Cd₄Hf₈N₇ in R3̄m, #166 by ML-r2SCAN -> states at Fermi level 0.275 per eV per atom